Estimates from a network trained on simulations for known or invented materials (not first-principles results).

crystal & symmetry & method & imaginary dielectric function ε$_2$ (interband only) at 0.75 eV \\
\hline
BaN$_7$Zr$_5$ & Cmcm, #63 & ML-r2SCAN & 9.3 \\